Estimated by a model fitted to DFT

β-Ga2O3, nearest-neighbor pair of substitutional rhenium on the gallium sublattice and indium substituting for gallium
functional: ML-HSE06
binding energy (Fermi level at the conduction band's bottom): 0.03 eV

C (Fd-3m), first-neighbour pair formed by substitutional Li on the C site and substitutional Mg on the C site
functional: ML-predicted HSE06
neutral-state association energy: 8.09 eV

Sc2O3, Y interstitial with charge +3, bixbyite
functional: estimated HSE06
energy barrier for diffusion (excluding formation): 2 eV

ferroelectric orthorhombic HfO2, Be atom occupying a Hf site paired with F in place of one O atom
functional: estimated HSE06
complex binding energy for total charge +1: 0.73 eV